Surrogate-model predictions for possibly hypothetical materials

[ML-PBEsol] Y3GeSi4 (P-42m): estimated Eg = 0.00 eV
[ML-r²SCAN] Sc4Ti2AgMoW2C7 (I4/mmm): estimated Eg = 0.00 eV